| Compound | Space group | Method | Predicted bandgap [eV] |
|---|---|---|---|
| La1 O9 Rh1 Sn3 | R-3, No. 148 | ML-DD-r2SCANH with spin-orbit coupling | 4.27 |
| Ni1 S5 Ta1 | Cmcm, No. 63 | ML-HSE | 0.00 |
| As5 La1 O14 | Pmna, No. 53 | ML-HSE | 3.98 |
| CaTiF6 | Fm-3m | ML-GW (G0W0@r2SCAN) | 9.83 |